Approximate values from a learned model for materials that may not exist.

crystal & symmetry & case & method & remark & result \\
\hline
BaCa$_{3}$Si$_{4}$Ge$_{2}$Pd$_{2}$ & P-6, No. 174 & - & ML-DFT (r2SCAN) & - & interband part of Im ε(ω) at a photon energy of 1 eV 16.0 \\
Be$_{4}$ZnSe$_{5}$ & P2$_{1}$, No. 4 & - & ML-r2SCAN+rVV10 and r2SCAN & - & electron polaron binding energy 29 meV \\
IrAg$_{2}$NiCu$_{2}$Sc$_{2}$ & I4/mmm, No. 139 & - & ML-DFT (r2SCAN) & - & density of states at the Fermi energy including spin-orbit interaction 0.386 per eV per atom \\
In$_{2}$AsP & P-4m2, No. 115 & phosphorus interstitial, under the most favorable growth conditions for the defect & ML-r2SCAN with HSE06 band edges & further charges may be stable & E$_{f}$(q = 0, E$_{F}$ = E$_{VBM}$) 2.75 eV \\
cadmium selenate (CdSeO$_{4}$) & P2$_{1}$/c, No. 14 & 300 K & ML-DFT (r2SCAN) & - & median lifetime of heat-carrying phonons 4.7 ps \\
Ga$_{3}$AgLa$_{2}$ & P3m1, No. 156 & - & ML-DFT (r2SCAN) & - & electronic density of states at the Fermi level N(E$_{F}$) 0.168 per eV per atom \\
AlPt$_{4}$Sc & Pmn2$_{1}$, No. 31 & - & ML-DFT (r2SCAN) & - & interband part of Im ε(ω) at a photon energy of 1 eV 36.6 \\
AgCu$_{2}$P$_{2}$ & I4/mmm, No. 139 & - & ML-hybrid DFT (HSE06) & - & estimated electronic band gap E$_{g}$ with SOC included 0.01 eV \\
(111)-oriented MnCsK$_{2}$O$_{4}$ surface & Fddd, No. 70 & - & ML-r2SCAN+U & - & estimated E$_{gap}$ at the surface 2.03 eV \\
OsSn$_{3}$KF$_{3}$ & Pm-3m, No. 221 & - & ML-DFT (r2SCAN) & - & band center of the strongest IR absorption 250 cm⁻¹ \\
ZnHgO$_{2}$ & C2/m, No. 12 & - & ML-DFT (r2SCAN) & - & E-modulus 58 GPa \\
Nb$_{2}$IrCr & Fm-3m, No. 225 & - & ML-DFT (r2SCAN) & - & 633 nm reflectance 62.7 % \\
MgCd$_{2}$P$_{2}$O$_{8}$ & P-1, No. 2 & - & ML-r2SCAN + SOC & - & k-linear conduction-band spin-splitting coefficient 0.0000 eV Å \\
cubic LaS(100) on top of body-centered cubic W(110) & - & - & ML-r2SCAN+rVV10 & - & ΔΦ (LaS relative to W) -2.97 eV \\
cubic HfPdSn(110) on top of cubic ZnAl$_{2}$O$_{4}$(110) & - & - & ML-r2SCAN+rVV10 & - & dipole potential step across the interface -0.20 eV \\
Sn$_{8}$Cu$_{12}$Zr$_{3}$Mg$_{6}$Ge$_{4}$ & P6$_{3}$mc, No. 186 & - & ML-DFT (r2SCAN) & - & Fermi-level density of states 0.285 per eV per atom \\